Estimated by a model fitted to DFT

Crystal	Space group	System	Theory	Result
rhombohedral AlLaO3	-	Sr on the La site neighboring Zr on the La site (SrLa–ZrLa)	ML-estimated HSE06	binding energy Eb for neutral defects (positive if bound) 4.77 eV
C	Fd-3m	interstitial Ni atom neighboring an interstitial vanadium atom	ML-estimated HSE06	binding energy Eb for neutral defects (positive if bound) 2.38 eV
wurtzite AlN	-	Zn on the Al site neighboring an interstitial C atom (Zn_Al–C_i)	estimated HSE06	binding energy Eb for Fermi energy at the valence band edge (positive if bound) 2.28 eV
monoclinic Ga2O3	-	Sc on the Ga site neighboring Se on the O site (ScGa–SeO)	ML-HSE06	binding energy Eb for Sc_Ga^{×} + Se_O^{×} ⇌ (Sc_Ga–Se_O)^{×} (positive if bound) -0.23 eV
wurtzite ZnO	P63mc	Sr on Zn's site next to interstitial Na	ML-estimated HSE06	binding energy Eb for Sr_Zn^{×} + Na_i^{•} ⇌ (Sr_Zn–Na_i)^{•} (positive if bound) 0.09 eV
zinc-blende CdTe	F-43m	Li on the Cd site neighboring a Te vacancy (LiCd–VTe)	surrogate HSE06	binding energy Eb for Li_Cd′ + V_Te^{••} ⇌ (Li_Cd–V_Te)^{•} (positive if bound) 0.74 eV
zinc-blende InP	F-43m	Be on the In site neighboring Li on the In site (BeIn–LiIn)	ML-predicted HSE06	binding energy Eb for Be_In′ + Li_In^{×} + h⁺ ⇌ (Be_In–Li_In)^{×} (positive if bound) 0.55 eV
4H-CSi	-	Sn on the C site neighboring an interstitial F atom (Sn_C–F_i)	estimated HSE06	binding energy Eb for Sn_C^{•} + F_i′ ⇌ (Sn_C–F_i)^{×} (positive if bound) 1.24 eV
InGaZnO4	P2/m	Al on Ga's site next to Se on O's site, an ordered alloy	surrogate HSE06	binding energy Eb for Al_Ga^{×} + Se_O^{••••} ⇌ (Al_Ga–Se_O)^{••••} (positive if bound) 0.18 eV
m-O2Zr	-	Ba on the Zr site neighboring Ta on the Zr site (BaZr–TaZr)	estimated HSE06	binding energy Eb for Ba_Zr′′ + Ta_Zr^{•} ⇌ (Ba_Zr–Ta_Zr)′ (positive if bound) 0.54 eV
alpha-OSn	P4/nmm	N on the O site neighboring an interstitial F atom (N_O–F_i)	ML-HSE06	binding energy Eb for N_O′ + F_i^{•} ⇌ (N_O–F_i)^{×} (positive if bound) 0.8 eV
HfO2	Pca21	C on O's site next to Ca on Hf's site	ML-predicted HSE06	binding energy Eb for neutral defects (positive if bound) 5.06 eV
theta-Al2O3	-	Mg on the Al site neighboring Sc on the Al site (MgAl–ScAl)	estimated HSE06	binding energy Eb for neutral defects (positive if bound) 0.21 eV
wurtzite GaN	-	Hf on the Ga site neighboring Li on the Ga site (HfGa–LiGa)	ML-HSE06	binding energy Eb for Hf_Ga^{•} + Li_Ga′ ⇌ (Hf_Ga–Li_Ga)^{×} (positive if bound) 0.75 eV
tetragonal SrTiO3	I4/mcm	Cl on O's site next to W on Ti's site	estimated HSE06	binding energy Eb for neutral defects (positive if bound) -0.07 eV
HfSiO4	I41/amd	Fe on Hf's site next to interstitial H	estimated HSE06	binding energy Eb for Fermi energy at the valence band edge (positive if bound) -0.55 eV
alpha-quartz O2Si	-	C on the Si site neighboring Sr on the Si site (CSi–SrSi)	ML-estimated HSE06	binding energy Eb for C_Si^{×} + Sr_Si^{×} ⇌ (C_Si–Sr_Si)^{×} (positive if bound) 1.93 eV
diamond-cubic Ge	Fd-3m	Si on Ge's site next to interstitial Fe	ML-estimated HSE06	binding energy Eb for Si_Ge^{×} + Fe_i^{•} ⇌ (Si_Ge–Fe_i)^{•} (positive if bound) 0.07 eV
HfZrO4	Pc	Re on Hf's site next to Zn on Zr's site, an ordered alloy	ML-predicted HSE06	binding energy Eb for Re_Hf′′′ + Zn_Zr′′ ⇌ (Re_Hf–Zn_Zr)′′′′′ (positive if bound) -0.52 eV
diamond cubic Si	-	B on a lattice site neighboring an interstitial Cl atom (B_Si–Cl_i)	ML-HSE06	binding energy Eb for B_Si′ + Cl_i^{•} ⇌ (B_Si–Cl_i)^{×} (positive if bound) 0.77 eV
rutile (O2Ti)	-	interstitial N atom neighboring an interstitial Na atom (N_i–Na_i)	ML-HSE06	binding energy Eb for N_i′ + Na_i^{•} ⇌ (N_i–Na_i)^{×} (positive if bound) 0.23 eV
alpha-quartz GeO2	P3121	As on O's site next to Zn on Ge's site	estimated HSE06	binding energy Eb for As_O^{•} + Zn_Ge′′ ⇌ (As_O–Zn_Ge)′ (positive if bound) 2.73 eV
zinc-blende ZnSe	F-43m	F on Se's site next to Y on Zn's site	estimated HSE06	binding energy Eb for F_Se′ + Y_Zn^{•} ⇌ (F_Se–Y_Zn)^{×} (positive if bound) 1.22 eV
wurtzite BeO	-	Ga on the Be site neighboring Te on the O site (GaBe–TeO)	ML-estimated HSE06	binding energy Eb for Ga_Be^{•} + Te_O^{•} ⇌ (Ga_Be–Te_O)^{••} (positive if bound) -0.04 eV
bixbyite In2O3	Ia-3	Be on the In site neighboring Ga on the In site (BeIn–GaIn)	estimated HSE06	binding energy Eb for Fermi energy at the conduction band edge (positive if bound) -0.01 eV
zinc-blende SiGe	F-43m	Be on Si's site next to P on Ge's site, an ordered alloy	ML-HSE06	binding energy Eb for neutral defects (positive if bound) 2.1 eV
CuAu-I ordered In0.5Ga0.5As	P-4m2	Si on the Ga site neighboring W on the Ga site (SiGa–WGa), an ordered alloy	estimated HSE06	binding energy Eb for Si_Ga^{•} + W_Ga^{•} ⇌ (Si_Ga–W_Ga)^{••} (positive if bound) -0.26 eV
bixbyite O3Y2	-	F on the O site neighboring S on the O site (FO–SO)	ML-estimated HSE06	binding energy Eb for F_O^{•} + S_O^{••} ⇌ (F_O–S_O)^{•••} (positive if bound) -0.29 eV
sinoite (N2OSi2)	-	Ti on the Si site neighboring an O vacancy (TiSi–VO)	ML-estimated HSE06	binding energy Eb for neutral defects (positive if bound) 0.85 eV
2H-S2W	-	Ga on the W site neighboring Ni on the W site (GaW–NiW)	ML-estimated HSE06	binding energy Eb for Ga_W′′ + Ni_W′ ⇌ (Ga_W–Ni_W)′′′ (positive if bound) -0.39 eV